Rough figures, taken from calculations and perturbed at random

| Formula | Symmetry | Case | Method | Remark | Result |
|---|---|---|---|---|---|
| TiN | Fm-3m | C on N moving with a neighbouring V_N, rock-salt | approximate r2SCAN | - | migration barrier (in all three dimensions) 4.56 eV |
| HfO2 | Pca21 | F in interstitial configuration carrying total charge -1, polar orthorhombic | approximate HSE06 | - | migration barrier (along [1 0 0]) 0.36 eV |
| InGaAs2 | P-4m2 | Ni_i(+1), ordered zinc-blende, unpaired electrons: 1 | approximate r2SCAN | The search reached its limit of time before it had tried every likely hop, so a lower path is likelier than usual | migration energy (within the (0 0 1) plane) 0.36 eV |
| AlAs | - | interstitial Ni atom [0], zinc-blende | approximate HSE06 | - | migration energy (in all three dimensions) 0.28 eV |
| In2O3 | Ia-3 | interstitial Hf diffusion, bixbyite, charge +4 | approximate HSE06 | In r2SCAN a form with the displaced host atom further from the guest, or the host further rearranged, lies up to 0.9 eV below the lowest compact form | migration enthalpy (in all three dimensions) 1.43 eV |
| wurtzite GaN | - | +1 state of B atom at an interstitial site | approximate HSE06 | - | migration energy (within the (0 0 1) plane) 1.24 eV |
| Mo | - | H in interstitial configuration, bcc | approximate r2SCAN | - | migration barrier (in all three dimensions) 0.42 eV |
| GaAs | F-43m | manganese migration by the interstitial mechanism, zinc-blende, charge +2, unpaired electrons: 5 | approximate r2SCAN | - | migration energy (in all three dimensions) 0.7 eV |
| SiO2 | P3221 | interstitial He carrying total charge 0, α-quartz | approximate r2SCAN | - | activation energy for migration (along [0 0 1]) 0.05 eV |
| SiGe | - | interstitial W atom with charge 0, ordered zinc-blende | approximate r2SCAN | At the highest saddle the closed shell isn't the lowest electronic state; If the spin changes on the way, to 2 unpaired electrons, the barrier in r2SCAN could be as low as 2.16 eV; If the spin changes on the way, to 2 unpaired electrons, the barrier in HSE06 could be as low as 2.18 eV; If the spin changes on the way, to 4 unpaired electrons, the barrier in r2SCAN in the smaller cell could be as low as 2.20 eV | activation energy for migration (in all three dimensions) 2.87 eV |
| tetragonal SrTiO3 | - | W in interstitial configuration [+6] | approximate r2SCAN | In r2SCAN a form with the displaced host atom further from the guest, or the host further rearranged, lies up to 0.1 eV below the lowest compact form | migration barrier (in all three dimensions) 3.99 eV |
| cubic BN | - | P in interstitial configuration carrying total charge +1 | approximate HSE06 | At the highest saddle the closed shell isn't the lowest electronic state | rate-limiting migration barrier (in all three dimensions) 4.46 eV |